# ML estimates for known or invented materials (not calculations)

Compound; Theory; Work of adhesion W_adh for rigid separation [J m-2]
monolayer HfSe2 on Os(10-10); ML-r2SCAN+rVV10; 1.38
monolayer SnO in contact with Ir(110); ML-r2SCAN+rVV10; 2.95